Estimated by a model fitted to DFT

{"formula": "RuAl(111) with a ZrSi2(010) overlayer", "xc": "surrogate r²SCAN+rVV10", "work of separation [J/m²]": 5.31}
{"formula": "LaMg(110) with a Ta2C(01-11) overlayer", "xc": "surrogate r²SCAN+rVV10", "work of separation [J/m²]": 2.57}
{"formula": "Cu3PSe4(010) with an YMg(100) overlayer", "xc": "surrogate r²SCAN+rVV10", "remark": "this method failed a lab check: work of separation", "work of separation [J/m²]": 4.04}
{"formula": "BP(111)B with an In(101) overlayer", "xc": "surrogate r²SCAN+rVV10", "remark": "this method failed a lab check: work of separation", "work of separation [J/m²]": 1.53}
{"formula": "Ca2Si(100) with a SiC2N4(100) overlayer", "xc": "surrogate r²SCAN+rVV10", "work of separation [J/m²]": 1.53}
{"formula": "Fd-3m LaRh2(110) on Pm-3m K3OI(110)", "xc": "surrogate r²SCAN+rVV10", "remark": "this method failed a lab check: work of separation", "work of separation [J/m²]": 1.16}
{"formula": "Ba3P2O8(0001) with a Hf3Al3C5(0001) overlayer", "xc": "surrogate r²SCAN+rVV10", "remark": "this method failed a lab check: work of separation", "work of separation [J/m²]": 0.45}
{"formula": "In(101) coating on rhombohedral trifluoride-structured AlF3(10−10)", "xc": "surrogate r²SCAN+rVV10", "remark": "this method failed a lab check: a work of adhesion's change between two substrates", "work of separation [J/m²]": 0.2}
{"formula": "Ca(001) coating on N-terminated δ-MoN-structured MoN(11−20)", "xc": "surrogate r²SCAN+rVV10", "remark": "this method has passed no lab check, and failed one on pairs that react", "work of separation [J/m²]": 2.42}
{"formula": "YIr2(100) with a Ni3Sn4(100) overlayer", "xc": "surrogate r²SCAN+rVV10", "work of separation [J/m²]": 3.82}
{"formula": "bcc W(110) with an YGa2(0001) overlayer", "xc": "surrogate r²SCAN+rVV10", "work of separation [J/m²]": 3.62}
{"formula": "Rh(100) with a ZrSi2(001) overlayer", "xc": "surrogate r²SCAN+rVV10", "work of separation [J/m²]": 5.14}